compound  symmetry  case  functional  remark  result
tetragonal AcLu7O12  P-4m2, tetragonal  Ac-on-Lu antisite (Ac_Lu)  ML-DD-RSH-CAM  further charges may be stable  acceptor level (0/1−) above Ev 6.14 eV
cubic As2S3 (arsenic trisulfide)  I213, cubic  (110)-oriented surface  ML-r2SCAN meta-GGA  -  surface energy per unit area 0.12 J/m^2
glassy Al0.36Hf0.3Sr0.29Zr0.05O1.075N0.303  -  -  ML-r2SCAN+rVV10  a learned potential made the glass  Young's modulus E 104 GPa
monoclinic Ho2Cr2Si2C  C2/m, monoclinic  (111)-oriented surface  ML-r2SCAN meta-GGA  -  workfunction 3.70 eV
Mg solute in hcp Co at 850 K  -  -  ML-r2SCAN meta-GGA  -  grain boundary segregation free energy -0.45 eV
Be3H7ClN8  P-1  -  ML-r2SCAN+rVV10  -  valence-band hole effective mass 6.2 m0
triclinic Ca3EuN2I2  P-1, triclinic  -  ML-r2SCAN meta-GGA  -  K0 45.4 GPa
hexagonal RuGa  P-6m2, hexagonal  (11-22)-oriented surface  ML-r2SCAN meta-GGA  -  r2SCAN-calculated hydrogen adsorption energy ΔE_H -0.61 eV
rhombohedral LaMo3(BO3)4  R32, rhombohedral  -  ML-r2SCAN+U  -  electronic dielectric constant 3.92
W(110) on MgSiN2(100) (β-NaFeO2 structure)  -  -  ML-r2SCAN+rVV10  this method failed a lab check  work of separation 2.71 J/m^2
cubic ZrSn3Te4  Pm-3m, cubic  migration of the Sn vacancy, ion charge: 2, path: the easiest  ML-HSE06 on a learned potential's paths  -  migration energy 1.21 eV
monoclinic Ir8C21S7I4  C2/m, monoclinic  -  ML-r2SCAN+rVV10  -  estimated energy gap 0.00 eV